Estimated by a model fitted to DFT

1. HfZrO4 [Pc], B_Hf-W_Hf complex, an ordered alloy: surrogate HSE06 association energy for B_Hf(+1) + W_Hf(+2) → B_Hf–W_Hf(+3) 0.4 eV
2. zinc-blende ZnS, Co interstitial with charge +1: ML-predicted HSE06 hopping barrier for long-range diffusion 0.54 eV
3. c-In2O3, substitutional Re on the In site as a nearest neighbour of a single Ga atom replacing In: ML-estimated HSE06 binding energy (positive if they attract) (Fermi level at the conduction band's bottom) 0.1 eV
4. zinc-blende InP, Sr substituting for In beside a Mo_In substitution: surrogate HSE06 binding energy (positive if they attract) (Mo_In(+2) + Sr_In(-1) → Mo_In–Sr_In(+1)) 0.72 eV
5. low quartz (SiO2), S_O-N_i pair: ML-predicted HSE06 (remark: shallow levels aren't counted) +2/+1 thermodynamic level (from VBM) 1.11 eV
6. baddeleyite-type HfO2, Te_O substitutional defect as a nearest neighbour of a single N atom replacing O: ML-predicted HSE06 (remark: shallow levels aren't counted) +7/+5 ionization level above the VBM 0.81 eV
7. TiN, C(Ti) diffusing via V(Ti), rock-salt: estimated r2SCAN migration barrier 3.53 eV
8. cubic CdTe, As replacing a Te atom paired with a Re_Cd substitution: ML-estimated HSE06 charge-conserving binding energy for As_Te(-1) + Re_Cd(+1) → As_Te–Re_Cd(0) 0.57 eV